Output of a DFT surrogate for real and hypothetical materials:

Compound & Theory & Remark & Result \\
\hline
NaTaO$_3$/KTa$_{0.5}$Nb$_{0.5}$O$_3$ heterojunction, coherently strained to (001)-oriented K$_{0.5}$Ag$_{0.5}$NbO$_3$ & an ML model of a dielectric-dependent hybrid with spin–orbit coupling & this method failed a lab check & valence band offset of NaTaO$_3$ with respect to KTa$_{0.5}$Nb$_{0.5}$O$_3$ -0.10 eV \\
LaGaO$_3$/Sr$_{0.5}$Ca$_{0.5}$ZrO$_3$ heterojunction, coherently strained to (001)-oriented KTaO$_3$ & an ML model of a dielectric-dependent hybrid with spin–orbit coupling & this method failed a lab check & valence band offset of LaGaO$_3$ with respect to Sr$_{0.5}$Ca$_{0.5}$ZrO$_3$ 0.50 eV \\
β-AlGaO$_3$/β-Al$_{0.75}$Ga$_{1.25}$O$_3$ heterojunction, coherently strained to (010)-oriented β-Al$_{0.5}$In$_{0.25}$Ga$_{1.25}$O$_3$ & an ML model of a dielectric-dependent hybrid with spin–orbit coupling & this method failed a lab check & valence band offset of β-AlGaO$_3$ with respect to β-Al$_{0.75}$Ga$_{1.25}$O$_3$ -0.03 eV \\
NaSbO$_3$/SrSnO$_3$ heterojunction, coherently strained to (001)-oriented KTaO$_3$ & an ML model of a dielectric-dependent hybrid with spin–orbit coupling & this method failed a lab check & valence band offset of NaSbO$_3$ with respect to SrSnO$_3$ 0.06 eV \\
NaSbO$_3$/Ca$_{0.5}$Pb$_{0.5}$Hf$_{0.5}$Ti$_{0.5}$O$_3$ heterojunction, coherently strained to (001)-oriented KTaO$_3$ & an ML model of a dielectric-dependent hybrid with spin–orbit coupling & this method failed a lab check & valence band offset of NaSbO$_3$ with respect to Ca$_{0.5}$Pb$_{0.5}$Hf$_{0.5}$Ti$_{0.5}$O$_3$ -1.77 eV \\
KNbO$_3$/BaZr$_{0.25}$Sn$_{0.75}$O$_3$ heterojunction, coherently strained to (001)-oriented Sr$_{0.5}$Pb$_{0.5}$SnO$_3$ & an ML model of a dielectric-dependent hybrid with spin–orbit coupling & this method failed a lab check & valence band offset of KNbO$_3$ with respect to BaZr$_{0.25}$Sn$_{0.75}$O$_3$ 0.64 eV \\
KTa$_{0.5}$Sb$_{0.5}$O$_3$/PbSnO$_3$ heterojunction, coherently strained to (001)-oriented Sr$_{0.5}$Pb$_{0.5}$HfO$_3$ & an ML model of a dielectric-dependent hybrid with spin–orbit coupling & this method failed a lab check & valence band offset of KTa$_{0.5}$Sb$_{0.5}$O$_3$ with respect to PbSnO$_3$ -0.77 eV \\
AgNbO3/KTaO3 on Sr0.5Pb0.5Sn0.75Ti0.25O3(001) & an ML model of a dielectric-dependent hybrid with spin–orbit coupling & this method failed a lab check & valence band offset of AgNbO$_3$ with respect to KTaO$_3$ 0.74 eV \\
β-Al$_{0.75}$Ga$_{1.25}$O$_3$/β-Al$_{1.5}$Ga$_{0.5}$O$_3$ heterojunction, coherently strained to (010)-oriented β-Al$_{0.5}$Ga$_{1.5}$O$_3$ & an ML model of a dielectric-dependent hybrid with spin–orbit coupling & this method failed a lab check & valence band offset of β-Al$_{0.75}$Ga$_{1.25}$O$_3$ with respect to β-Al$_{1.5}$Ga$_{0.5}$O$_3$ 0.15 eV \\
Sr0.5Pb0.5ZrO3/KTaO3 on LaYO3(001) & an ML model of a dielectric-dependent hybrid with spin–orbit coupling & this method failed a lab check & valence band offset of Sr$_{0.5}$Pb$_{0.5}$ZrO$_3$ with respect to KTaO$_3$ 0.56 eV \\
KTaO$_3$/Ba$_{0.5}$Pb$_{0.5}$Hf$_{0.25}$Ti$_{0.75}$O$_3$ heterojunction, coherently strained to (001)-oriented Ba$_{0.5}$Sr$_{0.5}$ZrO$_3$ & an ML model of a dielectric-dependent hybrid with spin–orbit coupling & this method failed a lab check & valence band offset of KTaO$_3$ with respect to Ba$_{0.5}$Pb$_{0.5}$Hf$_{0.25}$Ti$_{0.75}$O$_3$ -0.37 eV \\
BaHf$_{0.75}$Ge$_{0.25}$O$_3$/NaSbO$_3$ heterojunction, coherently strained to (001)-oriented BaTiO$_3$ & an ML model of a dielectric-dependent hybrid with spin–orbit coupling & this method failed a lab check & valence band offset of BaHf$_{0.75}$Ge$_{0.25}$O$_3$ with respect to NaSbO$_3$ 0.27 eV \\
PbZr$_{0.25}$Ge$_{0.75}$O$_3$/NaSbO$_3$ heterojunction, coherently strained to (001)-oriented PbHfO$_3$ & an ML model of a dielectric-dependent hybrid with spin–orbit coupling & this method failed a lab check & valence band offset of PbZr$_{0.25}$Ge$_{0.75}$O$_3$ with respect to NaSbO$_3$ 1.13 eV \\
CaZrO$_3$/Sr$_{0.5}$Ca$_{0.5}$ZrO$_3$ heterojunction, coherently strained to (001)-oriented KTaO$_3$ & an ML model of a dielectric-dependent hybrid with spin–orbit coupling & this method failed a lab check & valence band offset of CaZrO$_3$ with respect to Sr$_{0.5}$Ca$_{0.5}$ZrO$_3$ 0.04 eV \\
β-LaGaO3/β-Al0.25Ga1.75O3 on β-In0.5Ga1.5O3(001) & an ML model of a dielectric-dependent hybrid with spin–orbit coupling & this method failed a lab check & valence band offset of β-LaGaO$_3$ with respect to β-Al$_{0.25}$Ga$_{1.75}$O$_3$ 0.01 eV \\
K$_{0.5}$Na$_{0.5}$NbO$_3$/Ba$_{0.5}$Ca$_{0.5}$Zr$_{0.25}$Hf$_{0.75}$O$_3$ heterojunction, coherently strained to (001)-oriented SrZr$_{0.75}$Sn$_{0.25}$O$_3$ & an ML model of a dielectric-dependent hybrid with spin–orbit coupling & this method failed a lab check & valence band offset of K$_{0.5}$Na$_{0.5}$NbO$_3$ with respect to Ba$_{0.5}$Ca$_{0.5}$Zr$_{0.25}$Hf$_{0.75}$O$_3$ 0.70 eV \\
β-Al1.25Ga0.75O3/β-LuGaO3 on β-Ga2O3(−201) & an ML model of a dielectric-dependent hybrid with spin–orbit coupling & this method failed a lab check & valence band offset of β-Al$_{1.25}$Ga$_{0.75}$O$_3$ with respect to β-LuGaO$_3$ -0.51 eV \\
β-Al$_{0.75}$Ga$_{1.25}$O$_3$/β-Al$_{1.25}$In$_{0.5}$Ga$_{0.25}$O$_3$ heterojunction, coherently strained to ($\bar{2}$01)-oriented β-Al$_{0.5}$Ga$_{1.5}$O$_3$ & an ML model of a dielectric-dependent hybrid with spin–orbit coupling & this method failed a lab check & valence band offset of β-Al$_{0.75}$Ga$_{1.25}$O$_3$ with respect to β-Al$_{1.25}$In$_{0.5}$Ga$_{0.25}$O$_3$ -0.28 eV \\
β-Al$_{0.5}$In$_{0.25}$Ga$_{1.25}$O$_3$/β-Al$_{1.5}$In$_{0.25}$Ga$_{0.25}$O$_3$ heterojunction, coherently strained to (010)-oriented β-Sc$_{1.25}$Ga$_{0.75}$O$_3$ & an ML model of a dielectric-dependent hybrid with spin–orbit coupling & this method failed a lab check & valence band offset of β-Al$_{0.5}$In$_{0.25}$Ga$_{1.25}$O$_3$ with respect to β-Al$_{1.5}$In$_{0.25}$Ga$_{0.25}$O$_3$ 0.32 eV \\
NaTa0.5Sb0.5O3/Ba0.5Pb0.5HfO3 on NdScO3(001) & an ML model of a dielectric-dependent hybrid with spin–orbit coupling & this method failed a lab check & valence band offset of NaTa$_{0.5}$Sb$_{0.5}$O$_3$ with respect to Ba$_{0.5}$Pb$_{0.5}$HfO$_3$ -0.99 eV \\
β-Ga2O3/β-AlGaO3 on β-In0.25Ga1.75O3(010) & an ML model of a dielectric-dependent hybrid with spin–orbit coupling & this method failed a lab check & valence band offset of β-Ga$_2$O$_3$ with respect to β-AlGaO$_3$ 0.02 eV \\
KSbO$_3$/SrTiO$_3$ heterojunction, coherently strained to (001)-oriented La$_{0.5}$Y$_{0.5}$ScO$_3$ & an ML model of a dielectric-dependent hybrid with spin–orbit coupling & this method failed a lab check & valence band offset of KSbO$_3$ with respect to SrTiO$_3$ -0.66 eV \\
β-Al$_{0.5}$Ga$_{1.5}$O$_3$/β-Al$_{0.5}$In$_{0.5}$GaO$_3$ heterojunction, coherently strained to ($\bar{2}$01)-oriented β-Al$_{1.25}$In$_{0.25}$Ga$_{0.5}$O$_3$ & an ML model of a dielectric-dependent hybrid with spin–orbit coupling & this method failed a lab check & valence band offset of β-Al$_{0.5}$Ga$_{1.5}$O$_3$ with respect to β-Al$_{0.5}$In$_{0.5}$GaO$_3$ -0.48 eV \\
β-Al$_{0.5}$In$_{0.25}$Ga$_{1.25}$O$_3$/β-Al$_{0.75}$Ga$_{1.25}$O$_3$ heterojunction, coherently strained to (001)-oriented β-AlIn$_{0.25}$Ga$_{0.75}$O$_3$ & an ML model of a dielectric-dependent hybrid with spin–orbit coupling & this method failed a lab check & valence band offset of β-Al$_{0.5}$In$_{0.25}$Ga$_{1.25}$O$_3$ with respect to β-Al$_{0.75}$Ga$_{1.25}$O$_3$ 0.12 eV \\